ML estimates for known or invented materials (not first-principles results)

Crystal & Symmetry & Theory & Remark & Result \\
\hline
KMnCl4 & P-1 & ML-r2SCAN+U+rVV10 & - & mean electron effective mass 5 m_e \\
Ge0.9375Si0.0625–Ge0.5Si0.5 heterointerface, pseudomorphic on Si(110) & - & ML-HSE06 + spin-orbit coupling & this method failed a lab check & hole barrier from the first layer into the second 0.5 eV \\
LaNi2Si & P63/mmc & ML-DFT-r2SCAN & - & plasma frequency 4.8 eV \\
CdMgS2(100) slab & I-42d & ML-DFT-r2SCAN & - & adsorption energy of F by r2SCAN 0.4 eV \\